Sc6RuTi5 (space group Cmmm); ML-r2SCAN; Fermi velocity v_F (rms): 1.79 ×10⁵ m/s
rhombohedral Sc2InZrTi4 (space group R-3m); ML-r2SCAN; Fermi velocity v_F (rms): 1.73 ×10⁵ m/s
monoclinic La6Cu2O (space group P2_1/c); ML-r2SCAN; Fermi velocity v_F (rms): 1.97 ×10⁵ m/s
tetragonal VTaNi2 (space group P4/mmm); ML-r2SCAN; Fermi velocity v_F (rms): 4.42 ×10⁵ m/s
hexagonal Y8Al4Cr3Sn9Au16 (space group P6/mmm); ML-r2SCAN; Fermi velocity v_F (rms): 4.62 ×10⁵ m/s
Ba6Sn3P4Se2S (space group I4mm); ML-r2SCAN; Fermi velocity v_F (rms): 5.30 ×10⁵ m/s
cubic Sr4Ca2MnCo4 (space group F-43m); ML-r2SCAN; Fermi velocity v_F (rms): 2.20 ×10⁵ m/s
Zr3AsSe (space group Pnma); ML-r2SCAN; Fermi velocity v_F (rms): 2.98 ×10⁵ m/s
CaYMgGa (space group F-43m); ML-r2SCAN; Fermi velocity v_F (rms): 5.15 ×10⁵ m/s
rhombohedral Sc4Mn8Cu2AsPt (space group R-3m); ML-r2SCAN; Fermi velocity v_F (rms): 1.59 ×10⁵ m/s
Y4Ga12Ge (space group Im-3m); ML-r2SCAN; Fermi velocity v_F (rms): 6.11 ×10⁵ m/s
tetragonal CaY2ScN (space group P4/mmm); ML-r2SCAN; Fermi velocity v_F (rms): 2.41 ×10⁵ m/s
tetragonal La9In2Ga (space group P4/mmm); ML-r2SCAN; Fermi velocity v_F (rms): 3.12 ×10⁵ m/s
monoclinic AlAuPd3 (space group C2/c); ML-r2SCAN; Fermi velocity v_F (rms): 6.86 ×10⁵ m/s
hexagonal Ti2TaGaC2 (space group P6_3/mmc); ML-r2SCAN; Fermi velocity v_F (rms): 4.40 ×10⁵ m/s
Ba2PtGe2 (space group C2/m); ML-r2SCAN; Fermi velocity v_F (rms): 3.76 ×10⁵ m/s